Surrogate-model predictions

Crystal; Theory; Remark; Interfacial work of separation [J/m^2]
ErAuSn(110) [F-43m] on a Sc₂Te₃(001) [Fddd] substrate; estimated r²SCAN+rVV10; -; 1.3
Pm-3m HoMg(100) on Fd-3m MgIn2S4(100); estimated r²SCAN+rVV10; this method failed a lab check: work of separation; 3.4
LiGa(111) [Fd-3m] on a Li(111) [Im-3m] substrate; estimated r²SCAN+rVV10; -; 1.1
Pm-3m KMgF3(100) on Cmce Bi2TeO6(010); estimated r²SCAN+rVV10; -; 1.1